A neutral bismuth vacancy in orthorhombic BiSr3P4 (space group Immm) (Bi-rich) was studied in ML-r2SCAN+rVV10, where its defect formation energy equals 1.16 eV.
Within ML-DFT-r2SCAN, a neutral selenium vacancy in monoclinic Y5Se2S5 (space group C2/m) (Se-rich) is found to have a defect formation energy of 4.28 eV.